ML estimates for real and hypothetical materials

Formula  Symmetry  Method  Incompressibility [GPa]
La₆NiSn₆Rh₂  R3m  ML-r2SCAN  67
RbKMn2Br6  C2/c  ML-r2SCAN+U+rVV10  15.2